At the ML-r2SCAN+rVV10 with HSE06 band edges level, 1L PdSe2 contacted by RhTe2 (remark: this method failed a lab check) shows an electron injection barrier of 1.22 eV.
According to ML-HSE06 + SOC, the In0.5Al0.5As0.9375P0.0625–Ge heterointerface on a (001) Hg0.0625Cd0.9375S substrate (remark: this method failed a lab check) has a band offset CBM(second layer) − CBM(first layer) of -0.31 eV.
According to ML-r2SCAN+rVV10, GdSn2Te5AtW (P21) has an estimated band gap Eg of 0.56 eV.
According to ML-HSE06 + SOC, In0.5Al0.5As/GaAs on GaAs0.5P0.5(110) (remark: this method failed a lab check) has a band offset VBM(first layer) − VBM(second layer) of -0.05 eV.
At the ML-DFT-r2SCAN level, Ni2Se (Cmcm) shows a bulk resistivity at room temperature of 33.5 μΩ·cm.
At the ML-RPBE level, the (112) surface of YInIr6 (P4/mmm) shows an Ead of H using RPBE of -0.63 eV.
According to ML-DFT-r2SCAN, the (210) surface of LiAgZnGeO4 (Pc) has an E_vac − E_VBM of 5.77 eV.
At the ML-r2SCAN+rVV10 level, P63/mmc V2AlC(0001) on P63/mmc YAl3C3(0001) (remark: this method failed a lab check) shows a work of separation of 2.03 J/m^2.
According to ML-r2SCAN+rVV10 with HSE06 band edges, Sr on K's site in KMn2S2 (I4/mmm) (in the growth that favours it most) (remark: further charges may be stable) has a formation energy ΔEf with the Fermi level at the center of the bandgap of 0.56 eV.
According to ML-r2SCAN with HSE06 band edges, a TaRu/Si(110) stack (remark: this method failed a lab check) has an electron injection barrier of 0.56 eV.
According to ML-r2SCAN+rVV10, the neutral Se vacancy in CaAg2GeSe4 (Pmn21) (at the Se-rich extreme) has a formation enthalpy of 1.75 eV.
At the ML-DFT-r2SCAN level, TiGe3O8 (P2/m) shows a direction-averaged coefficient of linear thermal expansion (CLTE) at room temperature of 5.8 ppm/°C.